Estimates for ideal, clean interfaces

Calculations on YSi(111) [Cmcm] on Nd2O2S(0001) [P-3m1] with estimated r2SCAN+rVV10 (remark: this method failed a lab check: work of separation) yield an interface separation energy of 1.12 J/m^2. Calculations on Ba3SnO(111) [Pm-3m] on Zr(0001) [P6_3/mmc] with estimated r2SCAN+rVV10 yield an interface separation energy of 2.23 J/m^2. With estimated r2SCAN+rVV10, we obtain for CaZrO3(010) [Pnma] on LaOCl(001) [P4/nmm] an interface separation energy of 0.72 J/m^2. With estimated r2SCAN+rVV10, we obtain for P-3m1 Cs2PtC2(10-10) on P63mc AlN(11-20) an interface separation energy of 0.61 J/m^2. Calculations on CoAl(110) on top of Ti-terminated CaTiO3(010) with estimated r2SCAN+rVV10 (remark: this method failed a lab check: a work of adhesion's change between two substrates) yield a work of interfacial separation per unit area of 1.56 J/m^2. With estimated r2SCAN+rVV10, we obtain for P6/mmm ScB2(0001) on Fm-3m YH2(111) an interface separation energy of 3.42 J/m^2. Calculations on ZrIr3(111) [Pm-3m] on HfB2(0001) [P6/mmm] with estimated r2SCAN+rVV10 yield an interface separation energy of 5.91 J/m^2. With estimated r2SCAN+rVV10, we obtain for Ag3Sn(100) [Pmmn] on Tl(10-10) [P6_3/mmc] an interface separation energy of 1.12 J/m^2. Calculations on NbSe2(0001) [P6_3/mmc] on CaSnO3(0001) [R-3] with estimated r2SCAN+rVV10 (remark: this method failed a lab check: work of separation) yield an interface separation energy of 0.49 J/m^2. With estimated r2SCAN+rVV10, we obtain for Rh(100) [Fm-3m] on Zr2Si(001) [I4/mcm] an interface separation energy of 5.39 J/m^2. Calculations on Fm-3m Al(111) on I-42d CuGaS2(101) with estimated r2SCAN+rVV10 (remark: this method failed a lab check: work of separation) yield an interface separation energy of 0.94 J/m^2. With estimated r2SCAN+rVV10, we obtain for GeO2(10-10) [P3_121] on Gd3GaO6(110) [Cmc2_1] an interface separation energy of 2.48 J/m^2.